Rh(111) on SnO2(101) (rutile structure) by ML-r2SCAN+rVV10 (remark: this method failed a lab check) -> ideal work of separation 2.14 J/m2